All results below come from a machine-learned surrogate that estimates what the named method would give; none is a calculation or measurement. Some random noise has been added.

Result for BaO-terminated BaTiO3(001) coated with Mo(110), with a sheet density of 1.3e15 H atoms per cm² at the boundary (remark: this method failed a lab check: a work of adhesion's change between two substrates), ML-r2SCAN+rVV10 level, work of separation (relaxed separated slabs minus the joined interface, per unit area, with the impurity on its preferred side): about 1.0 J/m2.
The entry for Cu(111) on MgF2(100) with H at an areal density of 10.7 nm^-2 trapped beneath the film (remark: not checked against measurements) records the ML-r2SCAN meta-GGA relaxed adhesion energy (work per area to split the interface, minimized over which surface keeps the impurity) as 0.1 J/m2.
The short answer is that the ML-r2SCAN meta-GGA interfacial work of separation for the Cu(111)-on-N-terminated tungsten carbide-structured TaN(10-12) interface carrying O at a dose of 9.7e14 cm^-2 (remark: not checked against measurements) is 0.62 J/m2.
Within ML-r2SCAN meta-GGA, the interfacial work of separation for MoSi2(101) covered first with 5.6e14 O atoms per square centimetre and then with W(110) (remark: not checked against measurements) comes to about 2.12 J/m2.
The ML-r2SCAN meta-GGA functional places the work of separation (relaxed, with the impurity staying on whichever surface gives the lower energy) for the Sb(0001)/TiSi(210) interface with Ti at an areal density of 2.7 nm^-2 (remark: not checked against measurements) at about 1.04 J/m2.
Using ML-r2SCAN meta-GGA, we find that the impurity-modified work of separation for an overlayer of Sn(100) on Li3PO4(110) with Cl at 11.3 atoms per nm² at the buried interface (remark: not checked against measurements) is about 0.1 J/m2.
Here the relaxed separation work for the Pd(111)-on-C-terminated WC(0001) interface carrying Cl at a coverage of 0.46 ML (remark: not checked against measurements) is given by ML-r2SCAN meta-GGA as 1.0 J/m2.
As for Re(0001)/TiC(110) with an amount of Al equivalent to 0.60 ML between film and substrate (remark: this method has passed no lab check, and failed one on pairs that react), the work of separation with ML-r2SCAN+rVV10 comes out at 3.76 J/m2.
For reference, the ML-r2SCAN+rVV10 separation energy per unit area (after relaxation, impurity kept on the side that minimizes the energy) for an overlayer of Pd(001) on TiN(001) with S at a coverage of 0.67 ML at the buried interface (remark: this method has passed no lab check, and failed one on pairs that react) is about 1.44 J/m2.
Going by ML-r2SCAN meta-GGA, the relaxed work of separation (impurity left on the energetically preferred surface) for an interface holding 5.9e14 H atoms per square centimetre between Tl(0001) and Si2N2O(110) (remark: not checked against measurements) should be 0.4 J/m2.
Evaluating the relaxed film-substrate work of separation for a film of Pb(111) on Ta-terminated Ta2AlC(0001) with 6.8 atoms of H per square nanometre at the interface (remark: this method has passed no lab check, and failed one on pairs that react) with ML-r2SCAN+rVV10 gives 1.8 J/m2.
Within the ML-r2SCAN meta-GGA approximation, the relaxed work of adhesion for the Nb(110)-on-Zr-terminated CaZrO3(010) interface carrying 1.0e15 B atoms per square centimetre (remark: not checked against measurements) takes the value 1.5 J/m2.
What does ML-r2SCAN meta-GGA give for the work of separation (relaxed, with the impurity staying on whichever surface gives the lower energy) of Sn(100) on W-terminated WC(0001) with 10.8 N atoms per square nanometre trapped beneath the film (remark: not checked against measurements)? 1.0 J/m2.
For the relaxed separation energy per unit area for the Pt(001)/GaPO4(01-12) interface with N at 1/2 monolayer coverage (remark: not checked against measurements), the ML-r2SCAN meta-GGA value is 0.1 J/m2.
The ML-r2SCAN meta-GGA prediction for the interfacial work of separation (both surfaces relaxed, impurity retained by the one that binds it more strongly) of the La(111)/Ti2N(101) interface with 13.2 atoms of Cl per square nanometre (remark: not checked against measurements) is about 0.78 J/m2.
